Predictions of a model fitted to DFT for known or invented materials:

| formula | space group | functional | resistivity times mean free path [×10⁻¹⁶ Ω m²] |
|---|---|---|---|
| Ba2Pd4GeAs3 | P-4m2 | ML-r²SCAN | 16 |
| TmTi2Ga4 | I4/mmm | ML-r²SCAN | 21 |
| Fe2Ni3Pd2 | C2/m | ML-r²SCAN | 10 |
| YRh2Sb | I4/mmm | ML-r²SCAN | 25 |
| BaSbF | Cmcm | ML-r²SCAN+rVV10 | 34 |
| NiIn5 | C2/m | ML-r²SCAN | 13 |
| ErNiAl4 | Cmcm | ML-r²SCAN | 17 |
| Ca2CuPt | Amm2 | ML-r²SCAN | 19 |
| Y11IrRh6S4 | P4/mbm | ML-r²SCAN+rVV10 | 25 |
| CoPd2Pt6 | P-6m2 | ML-r²SCAN | 7 |
| ZrNi4As2 | P42/mnm | ML-r²SCAN | 14 |
| Si6NiBP2Pt5 | Ibam | ML-r²SCAN | 28 |